KTl2Sc3F12 [Pca21] | ML-r²SCAN shifted to the HSE06 gap + spin-orbit coupling | onset of direct absorption at 10 per μm 6.4 eV
Sr2Y2Ni3Pt intermetallic [#99] | ML-r2SCAN | interband ε2 (1.5 eV) 20